Properties predicted by machine learning

We ran ML-r2SCAN+rVV10 on Ga3NY3 in Fd-3m, No. 227 and found that its modulus of rigidity is 65 GPa.

When Sr2MgGe2O7 in P-421m is calculated with ML-r2SCAN+rVV10, the modulus of rigidity is 38.7 GPa.

When CeHO5Se in P21/c, No. 14 is calculated with ML-r2SCAN+U, the modulus of rigidity is 30.2 GPa.

When CaPtZn11 in C2/m, No. 12 is calculated with ML-r2SCAN, the modulus of rigidity is 39.9 GPa.